Estimates, from a fitted model

# ML-estimated band gap [electron-volts]
As0.95O0.05 0.98
ZnMoSe0.4O3.6 3.00
Sr4PdO6 (strontium palladium oxide) 2.01
Cu2Cd0.96Hg0.04GeS4 1.91
BaZr0.999Bi0.001S3 (barium zirconium bismuth sulfide) 1.82
Na4CdCl6 (sodium cadmium chloride) 5.51
KInOs2O6 (potassium indium osmium oxide) 0.30
Sr3Sb3N7 1.87
CuHo2O4 1.68
Cu0.94Zn0.06GeO3 3.45
BaGa1.26Al0.74GeS6 3.40
Zn0.96Sb0.04O 3.28
Al3Cs3Ge7Te20 0.99
Br2Cu3Hf2O6 (C2/m, No. 12) 2.03
O15Se12Sm12SnTi4 0.61
Sb2Se6Tl 0.99
CuIn0.27Ga0.73S1.8Se0.2 1.96
Si0.05Zr0.95Nb3O6 0.86
Eu0.19Sr0.81HI 2.49
Bi4Nb3O12Rb 3.02
Ge3O6S6Y4 (R-3, No. 148) 3.40
Li2Re0.05Ir0.95O3 (lithium rhenium iridium oxide) 0.40
CaGe7N10 3.02
Cu0.54Ag0.135Ga0.62Sn0.365S2 1.59